Surrogate-model predictions

Within ML-estimated r²SCAN+rVV10, a film of ZrSi2 (010) [Cmcm] on NbSe2 (0001) [P63/mmc] is found to have a work of separation of 2.21 J/m². Within ML-estimated r²SCAN+rVV10, a film of MgCu2 (110) [Fd-3m] on CoAl (110) [Pm-3m] is found to have a work of separation of 3.34 J/m². a film of Nb5Si3 (110) [I4/mcm] on Co (0001) [P63/mmc] was studied in ML-estimated r²SCAN+rVV10, where its work of separation equals 3.96 J/m². Within ML-estimated r²SCAN+rVV10, a film of NbTe4 (111) [P4/mcc] on K2Pt (111) [Fm-3m] (remark: this method failed a lab check: work of separation) is found to have a work of separation of 0.93 J/m². Within ML-estimated r²SCAN+rVV10, P-3m1 TiSe2(0001) on Pnnm PtO2(010) (remark: this method failed a lab check: work of separation) is found to have a work of separation of 0.36 J/m². Within ML-estimated r²SCAN+rVV10, a film of NiSb2 (010) [Pnnm] on Hf3AlN (021) [Cmcm] is found to have a work of separation of 2.38 J/m². a film of Tm (10-10) [P63/mmc] on NaBr (100) [Fm-3m] was studied in ML-estimated r²SCAN+rVV10 (remark: this method failed a lab check: work of separation), where its work of separation equals 0.5 J/m². Within ML-estimated r²SCAN+rVV10, a film of WC (11-20) [P-6m2] on MgO (100) [Fm-3m] (remark: this method failed a lab check: work of separation) is found to have a work of separation of 1.53 J/m².